Estimated by a model fitted to DFT

1. h-BN (P63/mmc), C on B's site next to K on B's site: estimated HSE06 binding energy for (C_B–K_B)^2- from C_B^0 + K_B^2- (energy released on pairing) 1.05 eV
2. InGaZnO4 (P2/m, No. 10), Ti_Zn-Si_O, chemically ordered alloy: ML-HSE06 binding energy for (Si_O–Ti_Zn)^4+ from Si_O^2+ + Ti_Zn^2+ (energy released on pairing) -1.05 eV
3. orthorhombic Si2N2O (Cmc21, No. 36), Mn hopping between interstitial positions, charge state 0: ML-predicted HSE06 migration barrier 0.48 eV
4. HfO2 (Pca21), Ag on Hf's site next to W on Hf's site: estimated HSE06 (remark: shallow levels aren't counted) charge-state transition level (0/−) referenced to the VBM 1.53 eV
5. β-Ga2O3 (C2/m), Ca on Ga's site next to P on Ga's site: estimated HSE06 (remark: shallow levels aren't counted) charge-state transition level (+/−) referenced to the VBM 4.04 eV
6. baddeleyite (ZrO2), Fe_i-Ga_O: ML-HSE06 binding energy for (Ga_O–Fe_i)^+ from Ga_O^0 + Fe_i^+ (energy released on pairing) 1.01 eV
7. GaN, Ni hopping between interstitial positions, charge state +3: ML-predicted HSE06 migration barrier 1.44 eV
8. cassiterite (SnO2), Ge_Sn-Be_Sn: ML-estimated HSE06 (remark: shallow levels aren't counted) charge-state transition level (2+/+) referenced to the VBM 0.28 eV